Rough figures, taken from calculations and perturbed at random

## diamond (C), $\mathrm{H_{i}}$–$\mathrm{B_{C}}$ center
approximate HSE06 results
E$_b$ (neutral pair from neutral constituents, energy cost of separating the pair): 3.96 eV

## ZnTe, $\mathrm{N_{Te}}$–$\mathrm{N_{Te}}$ center
approximate HSE06 results
remark: the host may rearrange around N_Te–N_Te(+2)
E$_b$ (($\mathrm{N_{Te}}$–$\mathrm{N_{Te}}$)$^{2+}$ formed from $\mathrm{N_{Te}}^{1-}$ + $\mathrm{N_{Te}}^{1-}$ + 4 h⁺, energy cost of separating the pair): 2.13 eV

## sinoite (Si$_2$N$_2$O), $\mathrm{O_{N}}$–$\mathrm{N_{O}}$ center
approximate HSE06 results
E$_b$ (($\mathrm{N_{O}}$–$\mathrm{O_{N}}$)$^{0}$ formed from $\mathrm{N_{O}}^{1-}$ + $\mathrm{O_{N}}^{1+}$, energy cost of separating the pair): 1.12 eV

## HfSiO4 [I41/amd], vacancy of O next to a vacancy of Si
approximate HSE06 results
remark: v_O–v_Si can rearrange into a lower defect; v_Si(-4) may not be converged; v_Si can rearrange into a lower defect
E$_b$ (($\mathrm{v_{O}}$–$\mathrm{v_{Si}}$)$^{2-}$ formed from $\mathrm{v_{O}}^{2+}$ + $\mathrm{v_{Si}}^{4-}$, energy cost of separating the pair): 6.03 eV